# Machine-learning estimates for real and hypothetical materials

[ML-r²SCAN+U shifted to the HSE06 gap] AgSnCe2(CO3)4F (P63/mmc): n_⊥c (λ = 589 nm) = 1.8